CoNbPt (space group Pnma), neutral cobalt vacancy (V_Co), Co-rich limit
functional: ML-r²SCAN
E_f: 1.42 eV

CrMn3As4 (space group P2/m), neutral As vacancy, As-rich
functional: ML-r²SCAN
E_f: 1.81 eV

GeHfS4Sn (space group Pnma), neutral sulfur vacancy (V_S), S-rich limit
functional: ML-r²SCAN+rVV10
E_f: 2.65 eV

Ba2Te3O10 (space group C2/m), neutral Te vacancy, Te-rich
functional: ML-r²SCAN
E_f: 4.98 eV

Ru2Sn3 (space group I-42m), neutral tin vacancy (V_Sn), Sn-rich limit
functional: ML-r²SCAN
E_f: 2.66 eV

MoNaO3 (space group Pnma), neutral sodium vacancy (V_Na), Na-rich limit
functional: ML-r²SCAN+rVV10
E_f: 2.52 eV

HfMnN2 (space group Cmmm), neutral hafnium vacancy (V_Hf), Hf-rich limit
functional: ML-r²SCAN
E_f: 4.82 eV

La5Sb3S (space group P63/mcm), neutral S vacancy, S-rich
functional: ML-r²SCAN
E_f: 4.60 eV

dimolybdenum phosphide (space group P63/mmc), neutral molybdenum vacancy (V_Mo), Mo-rich limit
functional: ML-r²SCAN
E_f: 1.27 eV

Er6MnTe2 (space group P-62m), neutral erbium vacancy (V_Er), Er-rich limit
functional: ML-r²SCAN+rVV10
E_f: 1.52 eV

N3O2Zr8 (space group R-3m), neutral nitrogen vacancy (V_N), N-rich limit
functional: ML-r²SCAN
E_f: 3.58 eV

Na2B5C2P3 (space group C2/c), neutral P vacancy, P-rich
functional: ML-r²SCAN
E_f: 4.83 eV

BO9P2PbZn (space group P-1), neutral phosphorus vacancy (V_P), P-rich limit
functional: ML-r²SCAN
E_f: 11.47 eV

platinum disulfide (space group R-3m), neutral sulfur vacancy (V_S), S-rich limit
functional: ML-r²SCAN
E_f: 2.09 eV

Cu20LaTi2 (space group Fd-3m), neutral titanium vacancy (V_Ti), Ti-rich limit
functional: ML-r²SCAN
E_f: 2.05 eV

Co8Fe6SeZn (space group Im-3m), neutral cobalt vacancy (V_Co), Co-rich limit
functional: ML-r²SCAN
E_f: 1.15 eV

AuGa3Sn3 (space group Imm2), neutral tin vacancy (V_Sn), Sn-rich limit
functional: ML-r²SCAN
E_f: 0.51 eV

GdKSSe (space group R3m), neutral sulfur vacancy (V_S), S-rich limit
functional: ML-r²SCAN+rVV10
E_f: 5.38 eV

LaIrGaN (space group P4/nmm), neutral Ga vacancy, Ga-rich
functional: ML-r²SCAN
E_f: 2.38 eV

Y7Zn6 (space group R-3m), neutral Y vacancy, Y-rich
functional: ML-r²SCAN
E_f: 1.57 eV

Ca2FeO6Ta (space group R3), neutral oxygen vacancy (V_O), O-rich limit
functional: ML-r²SCAN+U
E_f: 5.15 eV

Ho4Hf2ZrO12 (space group P1), neutral Zr vacancy, Zr-rich
functional: ML-r²SCAN
E_f: 16.10 eV

Zr4O5N (space group P-42m), neutral O vacancy, O-rich
functional: ML-r²SCAN
E_f: 5.85 eV

BiSr4Te4Y (space group I4/m), neutral tellurium vacancy (V_Te), Te-rich limit
functional: ML-r²SCAN+rVV10
E_f: 4.58 eV